Machine-learning estimates, not calculations

ML-r²SCAN+rVV10 predicts that R-3m B6As(0001) covered by P6/mmm LaZn5(0001) (remark: this method failed a lab check: work of separation) has a separation work of 2.76 J/m².

ML-r²SCAN+rVV10 predicts that I4/mcm V5Si3(100) covered by P63/mmc Mo2GaC(10-12) has a separation work of 4.16 J/m².

ML-r²SCAN+rVV10 predicts that P63/m Nb3Te4(10-10) covered by P4/nmm ZrS(001) has a separation work of 1.15 J/m².

ML-r²SCAN+rVV10 gives Cmmm CdUO4(010) covered by P63/mmc TiSe(10-10) (remark: this method failed a lab check: work of separation) a separation work of 1.53 J/m².